Surrogate-model predictions

crystal, symmetry, system, functional, remark, result
4H-SiC, -, nearest-neighbor pair of interstitial Co and an O_C substitution, estimated HSE06, -, charge-conserving binding energy for O_C(+1) + Co_i(+1) → O_C–Co_i(+2) 0.25 eV
m-ZrO2, -, nearest-neighbour pair of an extra C atom between lattice sites and interstitial H, ML-estimated HSE06, -, binding energy (positive if they attract) (C_i(-2) + H_i(+1) → C_i–H_i(-1)) 1.66 eV
silicon, -, "nitrogen on the silicon site paired with an extra, interstitial lithium atom", ML-HSE06, -, binding energy (attraction positive) for N_Si(-1) + Li_i(+1) → N_Si–Li_i(0) 1.23 eV
monoclinic HfO2, -, Si_Hf substitutional defect and Fe on the Hf sublattice on neighbouring sites, surrogate HSE06, -, complex binding energy for total charge 0 0.38 eV
α-Al2O3, R-3c, vacancy left by a missing O atom and W on the Al sublattice side by side, surrogate HSE06, -, binding energy for E_F pinned at the conduction band's bottom 2.64 eV
wurtzite GaN, P63mc, Ba_Ga-Ge_Ga pair, estimated HSE06, shallow levels aren't counted, distance of the +2/+1 level below the conduction band 2.99 eV
diamond-cubic Ge, Fd-3m, Al on the Ge site paired with Pt on the Ge site, ML-estimated HSE06, shallow levels aren't counted, 0/-1 charge-state transition energy above the VBM 0.26 eV
ZnO, -, "interstitial N carrying total charge +3, wurtzite", ML-predicted r2SCAN, -, migration enthalpy 1.23 eV
wurtzite AlN, -, Te on N's site next to interstitial Cl, surrogate HSE06, shallow levels aren't counted, +1/0 level relative to the VBM 2.7 eV